Estimated by a model fitted to DFT

Formula	Theory	Remark	Work of separation [J/m²]
P4/mmm TaRu(101) on top of Cmcm NbB(010)	ML-predicted r2SCAN+rVV10	-	4.63
Cmcm HfSi$_2$(010) on top of Fm$\bar{3}$m Cs$_2$SnCl$_6$(100)	ML-predicted r2SCAN+rVV10	this method failed a lab check: work of separation	0.23
Fm$\bar{3}$m HoAs(100) on top of Fm$\bar{3}$m NaBr(100)	ML-predicted r2SCAN+rVV10	this method failed a lab check: work of separation	0.8
Pm$\bar{3}$m ErMg(111) on top of Pnma ThSe$_2$(100)	ML-predicted r2SCAN+rVV10	this method failed a lab check: work of separation	2.02
Pbcn V2C(010) on I41/amd HfSiO4(101)	ML-predicted r2SCAN+rVV10	this method failed a lab check: work of separation	2.18
I4/mmm Rb$_2$HgO$_2$(001) on top of Pm$\bar{3}$m BaZrO$_3$(100)	ML-predicted r2SCAN+rVV10	-	1.86
I4$_1$md NbP(001) on top of I4/mmm MoSi$_2$(110)	ML-predicted r2SCAN+rVV10	-	4.63
F$\bar{4}$3m VFeSb(110) on top of I$\bar{4}$2d CuGaSe$_2$(110)	ML-predicted r2SCAN+rVV10	-	2.06
P6$_3$/mmc Tc(0001) on top of Im$\bar{3}$m W(100)	ML-predicted r2SCAN+rVV10	-	5.63
Pnma CaTiO$_3$(001) on top of Pnma CaZrO$_3$(100)	ML-predicted r2SCAN+rVV10	-	2.88
Pm$\bar{3}$m Cu$_3$Au(111) on top of P4/mmm FePt(101)	ML-predicted r2SCAN+rVV10	-	3.49
Im$\bar{3}$m W(111) on top of P6$_3$/mmc AuSn(10$\bar{1}$0)	ML-predicted r2SCAN+rVV10	-	3.11
Fm-3m Ag(100) on P4/nmm AcOBr(001)	ML-predicted r2SCAN+rVV10	this method failed a lab check: work of separation	0.34
R-3m CuInO2(11-20) on R-3m B(01-12)	ML-predicted r2SCAN+rVV10	-	3.11
Cmcm CaSO$_4$(001) on top of P$\bar{3}$1m InSiTe$_3$(0001)	ML-predicted r2SCAN+rVV10	-	0.23
Fd$\bar{3}$m HfMo$_2$(100) on top of P2$_1$2$_1$2 Pd$_7$Se$_4$(010)	ML-predicted r2SCAN+rVV10	-	4.44
Fm$\bar{3}$m Co(111) on top of I4/mmm Sr$_4$As$_2$O(001)	ML-predicted r2SCAN+rVV10	this method failed a lab check: work of separation	1.17
Fm-3m Ac(111) on Cmcm CrB(111)	ML-predicted r2SCAN+rVV10	-	2.96
P6/mmm MgB2(0001) on R-3m TlBiTe2(0001)	ML-predicted r2SCAN+rVV10	this method failed a lab check: work of separation	0.7
P4$_2$/mnm MoO$_2$(101) on top of R$\bar{3}$c InF$_3$(01$\bar{1}$2)	ML-predicted r2SCAN+rVV10	this method failed a lab check: work of separation	1.82
I4/m Ti$_5$Te$_4$(110) on top of P6$_3$/mmc Er(0001)	ML-predicted r2SCAN+rVV10	-	1.84
F-43m InP(100) on P4/nmm SmSF(001)	ML-predicted r2SCAN+rVV10	-	0.45
Fm$\bar{3}$m InTe(111) on top of Fm$\bar{3}$m Pd(110)	ML-predicted r2SCAN+rVV10	-	2.92
R32 Ni$_3$S$_2$(10$\bar{1}$1) on top of Pnma Sb$_2$Se$_3$(100)	ML-predicted r2SCAN+rVV10	this method failed a lab check: work of separation	0.56